formula	symmetry	functional	remark	d(log moment)/d(log volume)
VTi$_4$Sc	Cmm2, orthorhombic	ML-r²SCAN	-	1.75
Nb$_2$AlSi$_2$Ni$_7$	C2/m, monoclinic	ML-r²SCAN	-	4.91
La2CoNi3P4	P-4m2	ML-r²SCAN	-	0.85
Au$_{11}$Gd$_5$Li$_8$O$_{26}$	P1, triclinic	ML-r²SCAN	-	-0.02
KLaCoWO6	P1	ML-r2SCAN+U	-	0.02
CrFe4B4	P42/n	ML-r²SCAN	-	2.13
MoOsCoO$_6$	Pc, monoclinic	ML-r2SCAN+U	-	0.33
HfCuTeO$_6$	P$\bar{4}$2$_1$m, tetragonal	ML-r2SCAN+rVV10	-	0.06
RuHoBa$_4$O$_8$	Cmmm, orthorhombic	ML-r²SCAN	4f moments left out	0.13
Rh$_2$NiTiZr	Cm, monoclinic	ML-r²SCAN	-	4.91
Ge$_6$H$_{10}$MnS$_8$O	P$\bar{1}$, triclinic	ML-r2SCAN+rVV10	-	0.00
NiCuTaYTe$_4$	C2/c, monoclinic	ML-r2SCAN+rVV10	-	2.36
FeCoTe2	Ibam	ML-r2SCAN+rVV10	-	0.33
V$_4$B$_{11}$Rh$_3$	P6$_3$/mmc, hexagonal	ML-r²SCAN	-	8.17
YNi3Al4O12	P-42m	ML-r²SCAN	-	1.18
Ti$_{10}$CoH$_{40}$C$_{20}$N$_6$	P1, triclinic	ML-r2SCAN+rVV10	-	0.26